| Crystal | Symmetry | Method | Vibrational Helmholtz free energy at 50 K [meV atom⁻¹] |
|---|---|---|---|
| MnIr3 | R-3 | ML-r²SCAN | 28 |
| Ag2Cr2O7 | Fd-3m | ML-r2SCAN+U | 62 |
| Na3Zn(CO3)(PO4) | P21/m | ML-r2SCAN+U | 85 |
| Sn4ZrTi3O12 | I4mm | ML-r²SCAN | 59 |
| BeAl2Te4 | I-4 | ML-r2SCAN+rVV10 | 36 |
| Gd2O2Se | P-3m1 | ML-r²SCAN | 44 |
| TlSmTe2 | R-3m | ML-r2SCAN+rVV10 | 13 |
| ZnGaPS | Pmm2 | ML-r²SCAN | 42 |
| KTl(SH)2 | I4/m | ML-r2SCAN+rVV10 | 88 |
| beta-K2SO4-type Rb2CoCl4 | - | ML-r2SCAN+U+rVV10 | 22 |
| NaMg2Ga2AgSe6 | Pnma | ML-r2SCAN+rVV10 | 28 |
| Hf6ZrSnO16 | P-42m | ML-r²SCAN | 67 |